orthorhombic B2 Ta1 V1 (#38) by ML-r2SCAN meta-GGA → cohesive energy Ec 7.13 eV atom⁻¹
monoclinic K2 P2 S6 (#11) by ML-r2SCAN meta-GGA → cohesive energy Ec 3.38 eV atom⁻¹
tetragonal Au40 Si39 W1 (#87) by ML-r2SCAN meta-GGA → cohesive energy Ec 4.07 eV atom⁻¹
monoclinic Ag1 Cr1 Rh4 (#10) by ML-r²SCAN+rVV10 → cohesive energy Ec 4.90 eV atom⁻¹
trigonal Al1 Au1 Be2 O4 (#164) by ML-r2SCAN meta-GGA → cohesive energy Ec 5.72 eV atom⁻¹
K3GaF6 (P21/c) by ML-r2SCAN meta-GGA → cohesive energy Ec 4.12 eV atom⁻¹
trigonal Al2 Te5 Ti1 (#156) by ML-r²SCAN+rVV10 → cohesive energy Ec 3.70 eV atom⁻¹
cubic Al1 Co1 Mn1 Os1 (#216) by ML-r2SCAN meta-GGA → cohesive energy Ec 5.27 eV atom⁻¹
cubic Au1 Cu1 Ir1 Y1 (#216) by ML-r2SCAN meta-GGA → cohesive energy Ec 5.06 eV atom⁻¹
cubic Ca15 Ir1 O16 (#229) by ML-r2SCAN meta-GGA → cohesive energy Ec 5.64 eV atom⁻¹
monoclinic Bi5 La8 Se1 (#5) by ML-r2SCAN meta-GGA → cohesive energy Ec 4.50 eV atom⁻¹
trigonal K1 Li3 O8 Os2 (#164) by ML-r2SCAN meta-GGA → cohesive energy Ec 4.70 eV atom⁻¹
orthorhombic Ce2 Se6 U1 (#71) by ML-r2SCAN meta-GGA → cohesive energy Ec 5.00 eV atom⁻¹
cubic Nd1 Ni4 P12 (#204) by ML-r2SCAN meta-GGA → cohesive energy Ec 4.20 eV atom⁻¹
monoclinic Co2 La1 P3 (#4) by ML-r²SCAN+rVV10 → cohesive energy Ec 5.06 eV atom⁻¹
orthorhombic Cu1 Pd2 Pt1 V2 (#44) by ML-r2SCAN meta-GGA → cohesive energy Ec 4.87 eV atom⁻¹
RbTlCa2Re2O10 (P4/nmm) by ML-r²SCAN+rVV10 → cohesive energy Ec 5.55 eV atom⁻¹
trigonal C3 Cu2 Ta1 Ti6 (#143) by ML-r2SCAN meta-GGA → cohesive energy Ec 6.13 eV atom⁻¹
monoclinic Au8 In1 Sr2 (#12) by ML-r2SCAN meta-GGA → cohesive energy Ec 3.51 eV atom⁻¹
orthorhombic Cu1 Ge3 Y4 (#25) by ML-r2SCAN meta-GGA → cohesive energy Ec 4.84 eV atom⁻¹
orthorhombic Cu2 O4 Rb1 Ta1 (#71) by ML-r2SCAN meta-GGA → cohesive energy Ec 5.34 eV atom⁻¹
CaLaP2 (R-3m) by ML-r2SCAN meta-GGA → cohesive energy Ec 4.57 eV atom⁻¹
BGa2AlO6 (P-1) by ML-r2SCAN meta-GGA → cohesive energy Ec 5.73 eV atom⁻¹
GaAu6Ge (P4/mmm) by ML-r2SCAN meta-GGA → cohesive energy Ec 3.35 eV atom⁻¹